Machine-learning estimates, not calculations

sinoite (disilicon dinitride oxide), pair made of Ta on the Si site and P on the Si site by ML-predicted HSE06 -> binding energy for (P_Si–Ta_Si)⁴⁻ from P_Si³⁻ + Ta_Si⁻ (positive = bound) -0.01 eV
rutile SnO2 (P42/mnm), C on O's site next to a vacancy of Sn by ML-estimated HSE06 -> binding energy for neutral pair from neutral constituents (positive = bound) 7.64 eV
C-type yttrium sesquioxide, pair made of interstitial K and Al on the Y site by ML-HSE06 -> binding energy for neutral pair from neutral constituents (positive = bound) 0.97 eV
h-boron nitride (P6₃/mmc, hexagonal), pair made of a B vacancy and La on the B site by ML-estimated HSE06 -> binding energy for (La_B–V_B)⁰ from La_B⁰ + V_B⁰ (positive = bound) 4.34 eV
β-gallium sesquioxide (C2/m, monoclinic), pair made of C on the O site and Ag on the Ga site by ML-estimated HSE06 -> binding energy for neutral pair from neutral constituents (positive = bound) 3.53 eV
hexagonal lanthanum sesquioxide (P3̄m1, trigonal), pair made of Sn on the La site and Ba on the La site by ML-predicted HSE06 -> binding energy for neutral pair from neutral constituents (positive = bound) 3.97 eV
diamond cubic Si (Fd-3m), interstitial Na next to interstitial vanadium (V, which isn't a vacancy) by ML-predicted HSE06 -> binding energy for (Naᵢ–vanadiumᵢ)⁺ from Naᵢ⁺ + vanadiumᵢ⁰ (positive = bound) 0.34 eV
w-aluminium nitride, pair made of Mn on the Al site and C on the N site by ML-predicted HSE06 -> binding energy for (C_N–Mn_Al)⁵⁺ from C_N³⁺ + Mn_Al²⁺ (positive = bound) 0.26 eV
zinc-blende gallium monophosphide, pair made of antisite P on the Ga sublattice and Na on the Ga site by estimated HSE06 -> binding energy for p-type limit, E_F = E_v (positive = bound) 1.08 eV
sapphire (aluminum(III) oxide), pair made of interstitial Cu and Fe on the Al site by ML-HSE06 -> binding energy for (Fe_Al–Cuᵢ)⁻ from Fe_Al²⁻ + Cuᵢ⁺ (positive = bound) 2 eV
anatase TiO2 (I41/amd), Si on Ti's site next to Y on Ti's site by ML-estimated HSE06 -> binding energy for neutral pair from neutral constituents (positive = bound) 0.34 eV
monoclinic zirconium(IV) oxide, pair made of interstitial Cr and interstitial Co by ML-HSE06 -> binding energy for (Coᵢ–Crᵢ)⁴⁺ from Coᵢ²⁺ + Crᵢ²⁺ (positive = bound) -0.51 eV
diamond-cubic Ge (Fd-3m), Sn on Ge's site next to interstitial Co by surrogate HSE06 -> binding energy for neutral pair from neutral constituents (positive = bound) -0.02 eV
4H-carborundum (P6₃mc, hexagonal), pair made of Se on the C site and P on the Si site by surrogate HSE06 -> binding energy for p-type limit, E_F = E_v (positive = bound) -1.29 eV
CuAu-type InGaAs₂, pair made of Na on the In site and Mo on the In site, an ordered alloy by ML-HSE06 -> binding energy for (Mo_In–Na_In)⁻ from Mo_In⁺ + Na_In²⁻ (positive = bound) 0.58 eV
cubic gallium(III) antimonide, pair made of interstitial O and Na on the Ga site by ML-HSE06 -> binding energy for neutral pair from neutral constituents (positive = bound) 0.58 eV